a P3$_{1}$21 aluminum phosphate (10-10)/R-3m KLaTe$_{2}$(10-11) stack was studied in ML-r2SCAN+rVV10 with HSE06 band edges, where its valence-band edge of AlPO$_{4}$ above that of KLaTe$_{2}$ equals -5.44 eV.
Within ML-r2SCAN+rVV10 with HSE06 band edges, I-42m Cu2ZnSiTe4(110) on I-42d CuAlTe2(110) is found to have a valence-band edge of Cu$_{2}$ZnSiTe$_{4}$ above that of CuAlTe$_{2}$ of 0.12 eV.
Within ML-r2SCAN+rVV10 with HSE06 band edges, a Pnma gadolinium scandate (110)/P6$_{3}$/mmc molybdenum disulfide (0001) stack (remark: 4f levels left out) is found to have a valence-band edge of GdScO$_{3}$ above that of MoS$_{2}$ of -0.52 eV.
Within ML-r2SCAN+rVV10 with HSE06 band edges, Fm-3m SrF2(111) on I4/m Ga2Pt5(100) is found to have a valence-band edge of SrF$_{2}$ above that of Ga$_{2}$Pt$_{5}$ of -4.19 eV.
a R-3m RbNdS$_{2}$(0001)/Pmn2$_{1}$ copper cadmium germanium sulfide (010) stack was studied in ML-r2SCAN+rVV10 with HSE06 band edges (remark: 4f levels left out), where its valence-band edge of RbNdS$_{2}$ above that of Cu$_{2}$CdGeS$_{4}$ equals 1.54 eV.
a Pnnm ruthenium diantimonide (010)/P3$_{2}$21 silica(01-11) stack was studied in ML-r2SCAN+rVV10 with HSE06 band edges, where its valence-band edge of RuSb$_{2}$ above that of SiO$_{2}$ equals 3.54 eV.
a Fm-3m magnesium selenide (100)/Pna2$_{1}$ cadmium diphosphide (100) stack, coincidence cell 2 was studied in ML-r2SCAN+rVV10 with HSE06 band edges, where its valence-band edge of MgSe above that of CdP$_{2}$ equals -0.75 eV.
Within ML-r2SCAN+rVV10 with HSE06 band edges, a Pnma lanthanum yttrium oxide (001)/P-4m2 AlInP$_{2}$(001) [zincblende (100)] stack is found to have a valence-band edge of LaYO$_{3}$ above that of AlInP$_{2}$ of -2.06 eV.